1. (201)-oriented monoclinic ZrTi2C surface [Cm]: ML-r2SCAN meta-GGA surface energy per unit area 2.01 J/m^2
2. monoclinic Na8Ni3Au4S9 [C2/c], interstitial Ni (Ni_i) diffusion, ion charge: 2, path: the easiest: ML-r2SCAN+rVV10 on a learned potential's paths migration energy 0.69 eV
3. (100)-oriented tetragonal Cs3CrF7 surface [P4/mbm], from the bulk band edges: ML-r2SCAN+U VBM depth below vacuum 6.24 eV
4. PrNi2Sb2 [P4/nmm], (112) surface: an ML model of the study of adsorption in HSE06 (starting from r2SCAN's structures) E_ads of OH (HSE06) -0.76 eV
5. monoclinic Cu2CdGeTe2Se2 [C2], Al_i center: an ML model of the study of a defect (r2SCAN+rVV10, against HSE06's band edges) (remark: further charges may be stable) defect formation energy E_f (EF at midgap, most favorable chemical potentials) 3.00 eV
6. amorphous Zr0.57Si0.4Ga0.03O1.98: ML-r2SCAN with HSE06's shift (remark: a learned potential made the glass; this method failed a lab check) predicted optical band gap Eg from the Tauc plot 5.43 eV
7. Cu2ZnSiTeS3 [Cm], Li on Zn's site: ML-r2SCAN with HSE06 band edges (remark: further charges may be stable) (0/−) charge transition level above the VBM 0.08 eV
8. SnO2(110) covered by La(001): ML-r2SCAN+rVV10 (remark: this method failed a lab check) work of separation (WoS) 3.71 J/m^2
9. rhombohedral AgSb32Pd12Pt3 [R-3]: ML-PBEsol with spin–orbit coupling room-temperature resistivity 42.6 uOhm cm
10. LaAl0.25Y0.75O3/CaZrO3 on LaScO3(001): an ML model of a dielectric-dependent hybrid with spin–orbit coupling (remark: this method failed a lab check) electron barrier from the first layer into the second layer -1.13 eV
11. amorphous silicon aluminum oxynitride (Al/(Si+Al) = 0.29, N/(N+O) = 0.5): ML-r2SCAN+rVV10 (remark: a learned potential made the glass) Young's modulus E 174 GPa
12. triclinic C22H34I6N2Pd2 [P-1]: ML-HSE06 hybrid DFT predicted E_gap 2.42 eV
13. (211)-oriented tetragonal InGe2Sn surface [I-42d]: ML-DFT (PBEsol) surface energy per unit area 0.59 J/m^2
14. rhombohedral Ca3Al2(SeO3)6 [R-3c]: ML-r2SCAN meta-GGA total (electronic + ionic) dielectric constant 8.2
15. Nb3Sb on CdTe(001): ML-r2SCAN with HSE06 band edges (remark: this method failed a lab check) electron Schottky barrier 0.53 eV
16. hexagonal Cr4HfTe5 [P-6m2]: ML-r2SCAN meta-GGA E_f -0.41 eV per atom
17. HgBe3Ge4As8 [P-4]: ML-r2SCANh total (electronic + ionic) dielectric constant 13.4
18. interface of β-Al1.25In0.25Ga0.5O3 with β-Al1.25In0.5Ga0.25O3, pseudomorphic on β-Ga2O3(001): an ML model of a dielectric-dependent hybrid with spin–orbit coupling (remark: this method failed a lab check) hole barrier from the first layer into the second layer -0.12 eV
19. hexagonal Na2Si4O9 [P6_3/m], V_O center: ML-r2SCAN with HSE06 band edges (remark: further charges may be stable) (+/0) charge transition level above the VBM 3.14 eV
20. tetragonal Ti3Co4Sn [P4/mmm]: ML-r2SCAN meta-GGA E_f -0.38 eV per atom
21. MoSi2(110)/1L arsenene contact: ML-r2SCAN+rVV10 with HSE06 band edges (remark: this method failed a lab check) electron Schottky barrier 0.70 eV
22. LiYZn17 [Pnc2], (010) surface: ML-r2SCAN meta-GGA vacuum work function 4.17 eV
23. Cu3Au-type HfIr3(100) on a cubic Si(110) substrate, fit 3: ML-r2SCAN+rVV10 (remark: this method failed a lab check) work of interfacial separation 5.47 J/m^2
24. SiTe3 [Cc], (110) surface: ML-r2SCAN+rVV10 VBM depth below vacuum 5.18 eV
25. (01-15)-oriented rhombohedral Zr2SiTe surface [R3m]: ML-RPBE S adsorption energy (RPBE) -2.37 eV
26. monoclinic KAsSe2 [Cc], W_As center, in the growth limit that most favours this defect: ML-r2SCAN with HSE06 band edges (remark: further charges may be stable) formation energy (EF = Eg/2) 3.43 eV
27. film of MoB on AlGaSb2(001): ML-r2SCAN meta-GGA interface energy per unit area 1.53 J/m^2
28. triclinic SnTi3O8 [P-1], O vacancy (V_O) diffusion, ion charge: -2, path: the easiest: ML-HSE06 on a learned potential's paths migration energy 0.95 eV
29. face-centered cubic Au(111)/orthorhombic perovskite NdGaO3(100) Schottky contact: ML-r2SCAN+rVV10 with HSE06 band edges (remark: this method failed a lab check; 4f levels left out) electron Schottky barrier 2.42 eV
30. rhombohedral Na5Ce3S8 [R-3m], pair of Na_Ce and Ce_Na antisite defects, charge: 0: ML-r2SCAN meta-GGA total energy change on exchanging the positions of two nearby atoms 0.70 eV
31. orthorhombic ZnTa2N4 [Pnma], C_N center: ML-r2SCAN with HSE06 band edges (remark: further charges may be stable) (0/−) charge transition level above the VBM 0.37 eV
32. triclinic CsBa6Ti3FeO14 [P-1]: ML-HSE06 hybrid DFT high-frequency dielectric constant 3.61